Estimated by a model fitted to DFT

We ran estimated HSE06 on the C_O-W_Hf complex in polar orthorhombic HfO2 and found that its reaction energy gain for C_O(-2) + W_Hf(-2) → C_O–W_Hf(-4) is 0.16 eV.